Estimated by a model fitted to DFT

At the ML-HSE06 hybrid DFT level, Se on C's site next to interstitial Fe in 4H-SiC (P63mc) shows a binding energy of the complex (energy released on pairing) for neutral defects of 0.47 eV. At the estimated HSE06 hybrid DFT level, B on Hf's site next to interstitial Be in monoclinic HfO2 (P21/c) (remark: shallow levels aren't counted) shows an ε(-/+) − E_v of 4.34 eV. According to ML-HSE06 hybrid DFT, Te on P's site next to interstitial Cu in zinc-blende GaP (F-43m) has a binding energy of the complex (energy released on pairing) for Te_{P}^{+} + Cu_{i}^{+} → (Te_{P}–Cu_{i})^{2+} of -0.3 eV. According to ML-estimated HSE06 hybrid DFT, a Li–Lu defect pair (Li_{i}–Lu_{Al}) in α-alumina has a binding energy of the complex (energy released on pairing) for Fermi energy at the conduction band edge of 1.05 eV. According to ML-predicted HSE06 hybrid DFT, an O–Na defect pair (O_{i}–Na_{i}) in monoclinic zirconia has a binding energy of the complex (energy released on pairing) for Na_{i}^{+} + O_{i}^{0} → (Na_{i}–O_{i})^{+} of 0.22 eV. According to estimated HSE06 hybrid DFT, a K–O defect pair (K_{i}–O_{As}) in CuAu-I ordered InGaAs2 (P-4m2, No. 115) (an ordered alloy) has a binding energy of the complex (energy released on pairing) for neutral defects of 0.25 eV. At the surrogate HSE06 hybrid DFT level, In on Ga's site next to Te on N's site in wurtzite GaN (P63mc) shows a binding energy of the complex (energy released on pairing) for In_{Ga}^{0} + Te_{N}^{+} → (In_{Ga}–Te_{N})^{+} of -0.1 eV. According to ML-HSE06 hybrid DFT, Mn on Al's site next to Mn on Al's site in wurtzite AlN (P63mc) has a binding energy of the complex (energy released on pairing) for Mn_{Al}^{0} + Mn_{Al}^{0} → (Mn_{Al}–Mn_{Al})^{0} of 0.52 eV.